Estimates, from a fitted model

For each compound: ML-estimated thermal conductivity [W/(m K)]; ML-estimated Debye temperature θ_D [K]; ML-estimated average atomic volume [Å^3]; ML-estimated point of fusion [kelvins]; ML-estimated incompressibility [GPa]
ErMn2Cl7 (erbium manganese chloride) is 1.1 193 25.5 879 22.5
Cu3NbS3.87Se0.13 is 3.7 289 20.4 1409 43.3
Cd0.91Be0.09Te is 2.0 165 32.2 1224 43.3
As4 Cu12 O13 is 1.2 246 12.97 958 54
CdGa2HfSe6 (cadmium gallium hafnium selenide) (R3) is 0.8 198 25.7 1215 37.6
Ca4ErAl3O10 (calcium erbium aluminum oxide) is 2.1 549 12.98 2004 122
La0.9Y0.1OCl is 2.5 319 19.30 1802 80
Ho5Se7 (holmium selenide) is 2.6 228 25.5 1947 69
PdBr (F-43m) is 13 158 22.7 767 38.3
CuCo0.37Sn1.63S4 (copper cobalt tin sulfide) is 1.1 288 20.2 1061 67
Er2 Ho2 Lu2 O21 Si6 is 3.9 479 12.72 2135 160
AgTl2I2.05Cl0.95 is 0.18 112 32.3 613 21.2
H2 Se1 is 4.2 166 17.22 298 7.9
Fe0.68Be0.32TiO3 (iron beryllium titanium oxide) is 2.7 595 10.40 1654 178
RbAg2I3 (rubidium silver iodide) is 0.16 94.8 37.7 631 11.3
F1 Ni1 S1 is 6.3 402 13.46 1168 87